Machine-learning estimates, not calculations

crystal & theory & remark & work of separation [J/m2] \\
\hline
Pd(111) on HfN(110) (rock salt structure) & ML-predicted r²SCAN+rVV10 & this method has passed no lab check, and failed one on pairs that react & 4.21 \\